Surrogate-model predictions

o-HfO2 in Pca21, Na_Hf-H_i complex by surrogate HSE06 (remark: shallow levels aren't counted) => transition level above valence band (+1/0) 0.77 eV
bixbyite In2O3 in Ia-3, complex of Fe on the In site and a K interstitial by ML-estimated HSE06 => pair binding energy at total charge +1 0.19 eV
C, interstitial Ba atom in charge state +2, diamond-cubic by ML-estimated r2SCAN => migration barrier 2.96 eV
4H-SiC, Cl-on-Si substitution and Zr on the C sublattice side by side by surrogate HSE06 => binding energy (positive if they attract) (Fermi level at the conduction band's bottom) 2.36 eV
monoclinic ZrO2, extra Cl atom between lattice sites and substitutional Mg on the Zr site side by side by surrogate HSE06 => reaction energy gain for Mg_Zr(-2) + Cl_i(+1) → Mg_Zr–Cl_i(-1) 1.35 eV
Si-I, complex of a substitutional zinc atom and a vanadium interstitial by ML-HSE06 hybrid DFT => association energy (Zn<sub>Si</sub><sup>1-</sup> + vanadium<sub>i</sub><sup>1+</sup> ⇌ (Zn<sub>Si</sub>–vanadium<sub>i</sub>)<sup>0</sup>, isolated defects minus complex) 1.96 eV
low quartz (SiO2), Li on the Si sublattice and Ba at a site normally held by Si on neighbouring sites by ML-estimated HSE06 (remark: shallow levels aren't counted) => transition level above valence band (-1/-2) 3.88 eV
monoclinic Ga2O3, nearest-neighbor pair of a lithium interstitial and an extra, interstitial lithium atom by estimated HSE06 => binding energy at E_F = the host's own trapped hole's level -0.19 eV
wurtzite ZnO, interstitial Al with charge +1 by ML-predicted r2SCAN => migration enthalpy 1.1 eV
Y3Al5O12 in Ia-3d, Pd_int [+2], garnet by ML-estimated r2SCAN => rate-limiting migration barrier 0.94 eV
zinc-blende GaAs, Al_Ga-Li_i complex by surrogate HSE06 => neutral binding energy -0.06 eV
rutile GeO2 in P42/mnm, As occupying one Ge site and P on the O sublattice side by side by ML-estimated HSE06 => binding energy associated with As_Ge(+1) + P_O(+1) → As_Ge–P_O(+2) 0.18 eV
θ-Al2O3, Zn_Al-Zr_Al pair by estimated HSE06 => energy lowering upon pairing, Zn_Al(0) + Zr_Al(+1) → Zn_Al–Zr_Al(+1) 0.18 eV
zinc-blende InP in F-43m, Cu on In's site next to interstitial vanadium (V, which isn't a vacancy) by surrogate HSE06 => binding energy (positive if they attract) (between neutral defects) 3.12 eV
fluorite ceric oxide, substitutional magnesium impurity at the cerium site paired with interstitial vanadium by ML-estimated DFT-HSE06 (remark: shallow levels aren't counted) => transition level above valence band (-1/-2) 3.42 eV
hexagonal La2O3, C on the O sublattice and Sc occupying one La site side by side by estimated HSE06 (remark: shallow levels aren't counted) => energy of the +2/0 transition above the valence band top 3.21 eV
Ge in Fd-3m, W hopping via vacancies, diamond-cubic, on Ge's site, paired with a vacancy of Ge, charge +3 by estimated r2SCAN => energy barrier for diffusion (excluding formation) 1.75 eV
HfSiO4 in I41/amd, P substituting for O as a nearest neighbour of substitutional In on the Si site by ML-HSE06 (remark: shallow levels aren't counted) => transition level above valence band (-1/-2) 3.64 eV
orthorhombic Si2N2O, Mo_Si-V_N complex by estimated HSE06 => binding energy (positive if they attract) (Mo_Si(0) + v_N(+1) → Mo_Si–v_N(+1)) 1.88 eV
wurtzite AlN, As_N substitution next to a S_N substitution by ML-estimated HSE06 => reaction energy gain for As_N(0) + S_N(0) → As_N–S_N(0) 0.08 eV
bixbyite Y2O3, complex of Nb in place of one Y atom and an extra, interstitial C atom by ML-estimated HSE06 (remark: shallow levels aren't counted) => +4/+2 ionization level above the VBM 1.96 eV
2H-MoS2 in P63/mmc, Al_Mo substitutional defect adjacent to Mg substituting for Mo by ML-estimated HSE06 => binding energy of the complex formed via Al_Mo(-1) + Mg_Mo(-1) → Al_Mo–Mg_Mo(-2) 0.58 eV
beta-Si3N4, Ca on Si's site next to Fe on Si's site by ML-estimated HSE06 => binding energy (positive if they attract) (Ca_Si(0) + Fe_Si(0) → Ca_Si–Fe_Si(0)) 0.98 eV
zinc-blende ZnSe, Zr_Zn bound to a nearest-neighbour Zn vacancy, q = 0 by ML-r2SCAN => long-range migration barrier 1.59 eV